The following values are all machine-learning estimates of the named functional's results, rather than calculations or measurements. Some random noise has been added.

If surrogate HSE is used for the Sc–Li complex (Sc$_{Si}$–Li$_{i}$) in Si, the resulting binding energy E$_{b}$ for neutral pair from neutral constituents (positive if bound) is 1.9 eV.
In this work, the binding energy (positive if they attract) (between neutral defects) for an Ag–Cr defect pair (Ag_Mo–Cr_i) in molybdenite (MoS2) (P6_3/mmc) at the surrogate HSE level is 2.6 eV.
For a substitutional beryllium impurity at the germanium site adjacent to a substitutional bromine impurity at the silicon site in zinc-blende SiGe (F$\bar{4}$3m, long-range-ordered alloy), we find the surrogate HSE pairing energy (neutral pair from neutral constituents, energy released on pairing) to be about 2.01 eV.
Note on Ga occupying one Si site at the interface of Si(111) with an overlayer of NbAu2 (remark: an idealized interface): best-site segregation energy (interface minus semiconductor interior) with surrogate r²SCAN is -1.1 eV.
For Mg on Ge's site next to interstitial F in zinc-blende SiGe (F-43m, an ordered alloy), the pair binding energy (> 0 is attractive) for neutral pair from neutral constituents expected from surrogate HSE is 2.4 eV.
Surrogate HSE puts the binding energy of the complex for neutral pair from neutral constituents (isolated defects minus complex) for a pair made of chlorine at the tellurium position and a fluorine interstitial in zincblende cadmium telluride (F-43m, #216) at about 1.70 eV.
According to surrogate HSE, the pair binding energy for neutral pair from neutral constituents (positive means attraction) for the Si-Au pair (Si_Ge–Au_i) in germanium (Ge) equals 0.1 eV.
